Machine-learning estimates, not calculations

| Compound | Symmetry | System | Theory | Result |
|---|---|---|---|---|
| AlN | - | Li_Al-V_Al pair, q = -5, wurtzite | ML-predicted r2SCAN | migration barrier 2.05 eV |
| cubic BN | - | Ca atom at an interstitial site with charge +2 | ML-predicted r2SCAN | hopping barrier for long-range diffusion 2.02 eV |
| SiC | - | substitutional Zn on the Si sublattice diffusing with a Si vacancy with charge -2, 4H | ML-predicted r2SCAN | activation energy for migration 3.7 eV |
| wurtzite ZnO | - | interstitially diffusing Pd carrying total charge +2 | surrogate HSE06 | kinetic barrier to long-range diffusion 1.04 eV |
| ZnTe | F-43m | mobile interstitial Hf [+4], zinc-blende | ML-r2SCAN | migration energy 1.67 eV |